Estimated by a model fitted to DFT

* TbZn (110) (Pm$\bar{3}$m) deposited on Ni$_{2}$B (211) (I4/mcm): ML-r2SCAN+rVV10 work of separation 3.39 J/m²
* P63/mmc Pr(0001) on Pm-3m CoAl(110): ML-r2SCAN+rVV10 work of separation 2.9 J/m²
* Hf$_{3}$AlN (001) (Cmcm) deposited on Hf$_{3}$Ge$_{2}$ (110) (P4/mbm): ML-r2SCAN+rVV10 work of separation 3.37 J/m²
* Pt$_{2}$Si (112) (I4/mmm) deposited on Pr$_{2}$O$_{3}$ (0001) (P$\bar{3}$m1): ML-r2SCAN+rVV10 (remark: this method failed a lab check: work of separation) work of separation 1.44 J/m²
* Ta$_{5}$B$_{6}$ (010) (Cmmm) deposited on HgCdTe$_{2}$ (100) (P$\bar{4}$m2) [zincblende (110)]: ML-r2SCAN+rVV10 (remark: this method failed a lab check: work of separation) work of separation 1.17 J/m²
* V$_{3}$B$_{2}$ (110) (P4/mbm) deposited on Sc$_{5}$Ge$_{3}$ (10$\bar{1}$0) (P6$_{3}$/mcm): ML-r2SCAN+rVV10 work of separation 4.42 J/m²
* Nb$_{4}$O$_{5}$ (201) (P4$_{2}$/nmc) deposited on Bi$_{2}$O$_{2}$Te (112) (I4/mmm): ML-r2SCAN+rVV10 (remark: this method failed a lab check: work of separation) work of separation 1.08 J/m²
* TaC (100) (Fm$\bar{3}$m) deposited on Ta$_{2}$Te$_{3}$ (20$\bar{1}$) (C2/m): ML-r2SCAN+rVV10 work of separation 0.87 J/m²
* YB$_{12}$ (100) (Fm$\bar{3}$m) deposited on Ni$_{2}$Ge (100) (Pnma): ML-r2SCAN+rVV10 work of separation 3.33 J/m²
* CoSn$_{2}$ (100) (I4/mcm) deposited on SrSn (010) (Cmcm): ML-r2SCAN+rVV10 work of separation 1.07 J/m²
* Pb (100) (Fm$\bar{3}$m) deposited on RbLuO$_{2}$ (0001) (R$\bar{3}$m): ML-r2SCAN+rVV10 (remark: this method failed a lab check: work of separation) work of separation 0.37 J/m²
* Ru (10$\bar{1}$1) (P6$_{3}$/mmc) deposited on CoAl (110) (Pm$\bar{3}$m): ML-r2SCAN+rVV10 work of separation 4.83 J/m²
* ZrSi$_{2}$ (021) (Cmcm) deposited on Co$_{2}$MnGa (110) (Fm$\bar{3}$m): ML-r2SCAN+rVV10 work of separation 3.42 J/m²
* TiRu (110) (Pm$\bar{3}$m) deposited on MoB (001) (I4$_{1}$/amd): ML-r2SCAN+rVV10 work of separation 5.32 J/m²
* Ti$_{2}$Se (100) (Pnnm) deposited on WC (11$\bar{2}$0) (P$\bar{6}$m2): ML-r2SCAN+rVV10 work of separation 4.08 J/m²
* Pbcn FeAl3Si2(110) on R-3m RbYS2(10-14): ML-r2SCAN+rVV10 (remark: this method failed a lab check: work of separation) work of separation 0.83 J/m²
* MnSb (10$\bar{1}$0) (P6$_{3}$/mmc) deposited on Ge (100) (Fd$\bar{3}$m): ML-r2SCAN+rVV10 (remark: this method failed a lab check: work of separation) work of separation 1.59 J/m²
* Nb (110) (Im$\bar{3}$m) deposited on Bi$_{2}$Te$_{3}$ (0001) (R$\bar{3}$m): ML-r2SCAN+rVV10 (remark: this method failed a lab check: work of separation) work of separation 2.11 J/m²
* Ag$_{2}$O$_{3}$ (110) (Fdd2) deposited on Rh$_{2}$O$_{3}$ (001) (Pbcn): ML-r2SCAN+rVV10 work of separation 1.9 J/m²
* Cmcm TiSi2(001) on P6422 TaSi2(0001): ML-r2SCAN+rVV10 work of separation 3.32 J/m²
* R-3m KLaTe2(0001) on Fm-3m Mg2Sn(111): ML-r2SCAN+rVV10 work of separation 0.54 J/m²
* W (110) (Im$\bar{3}$m) deposited on NaLuS$_{2}$ (10$\bar{1}$4) (R$\bar{3}$m): ML-r2SCAN+rVV10 (remark: this method failed a lab check: work of separation) work of separation 1.29 J/m²
* Nb (100) (Im$\bar{3}$m) deposited on ThIr$_{5}$ (10$\bar{1}$0) (P6/mmm): ML-r2SCAN+rVV10 work of separation 5.73 J/m²
* P-3m1 MgAl2C2(0001) on I-42d SiO2(101): ML-r2SCAN+rVV10 work of separation 1.38 J/m²
* SrHfO$_{3}$ (101) (Pnma) deposited on LaAsTe (001) (Pnma): ML-r2SCAN+rVV10 work of separation 1.41 J/m²
* Rh(001) on CoSi2(111) (fluorite structure): ML-r2SCAN+rVV10 (remark: this method has passed no lab check, and failed one on pairs that react) work of separation 4.86 J/m²
* Sn (110) (I4$_{1}$/amd) deposited on Mg$_{3}$NF$_{3}$ (100) (Pm$\bar{3}$m): ML-r2SCAN+rVV10 (remark: this method failed a lab check: work of separation) work of separation 0.52 J/m²
* HoTl (100) (Pm$\bar{3}$m) deposited on ZrNi$_{3}$ (0001) (P6$_{3}$/mmc): ML-r2SCAN+rVV10 work of separation 3.33 J/m²
* TaC (100) (Fm$\bar{3}$m) deposited on SrPd$_{5}$ (10$\bar{1}$0) (P6/mmm): ML-r2SCAN+rVV10 work of separation 2.64 J/m²
* Pt (111) on an YTaO$_{4}$ (010) (M′-fergusonite structure) substrate: ML-r2SCAN+rVV10 (remark: this method failed a lab check: a work of adhesion's change between two substrates) work of separation 0.87 J/m²
* Fm-3m Rh(100) on Ia-3 Sc2O3(100): ML-r2SCAN+rVV10 (remark: this method failed a lab check: work of separation) work of separation 1.7 J/m²
* TbZn (110) (Pm$\bar{3}$m) deposited on Sc$_{2}$S$_{3}$ (001) (Fddd): ML-r2SCAN+rVV10 (remark: this method failed a lab check: work of separation) work of separation 1.84 J/m²